This document contains no calculations or measurements, only machine-learned estimates of what each named method would give. Some random noise has been added.

ML-estimated r2SCAN puts the solute segregation energy (energy with the dopant at its preferred interface site less that with it in the semiconductor) for an interstitial W atom at the boundary between SiGe(110) and a film of NbSi2 (remark: an idealized interface) at about -3.5 eV.
For an extra Nb atom between lattice sites at the interface that Si(001) forms with GdSi2 (remark: an idealized interface), the ML-estimated r2SCAN best-site segregation energy is -3.00 eV.
Entry for an interstitial N atom located at the Si(001)/YIr (relaxed from COD 1523282) boundary (remark: an idealized interface): ML-estimated r2SCAN segregation energy (minimum dopant energy over interface sites minus its energy within the semiconductor) = -2.78 eV.
This section concerns the B-on-Si substitution at the buried interface of amorphous Hf2La2O7-covered Si(001) (remark: an idealized interface; a learned potential made the glass), whose segregation energy (best interface site versus semiconductor bulk, negative values favour pile-up) in ML-estimated r2SCAN is about -0.3 eV.
The ML-estimated r2SCAN data give the segregation energy (final minus initial energy as the dopant leaves the semiconductor interior for the best interface site) for the N interstitial at the interface between AuZn and Si(110) (remark: an idealized interface) as -1.5 eV.
If you need the bulk-to-interface segregation energy for C substituting for Si sitting between the Ti3Cu4 film and the Si(001) surface (remark: an idealized interface), ML-estimated r2SCAN gives -1.9 eV.
According to ML-estimated r2SCAN, the bulk-to-interface segregation energy for the Zr interstitial at the boundary between Si(111) and a film of Rh2Si (remark: an idealized interface) equals -3.1 eV.
ML-estimated r2SCAN predicts the interfacial dopant segregation energy for LaGe on Si(001) with Al on a host lattice site at the interface (remark: an idealized interface) to be -1.4 eV.
